Crystal, Symmetry, Method, Cohesive energy [eV/atom]
Cu2InSi, Pmmm, ML-r²SCAN, 3.61
BiHgAs, R3m, ML-r²SCAN+rVV10, 2.10
Sn3Fe24ZnZr4, P63mc, ML-r²SCAN, 4.63
Sn2Al3AgCa3, Pm, ML-r²SCAN, 3.38
MgNiB10Pt12, Cmmm, ML-r²SCAN, 5.98
Bi4Ti2Ni, P2/m, ML-r²SCAN, 3.47
GaLa2, P321, ML-r²SCAN, 4.04
ThH2S3O12, P-1, ML-r²SCAN, 4.84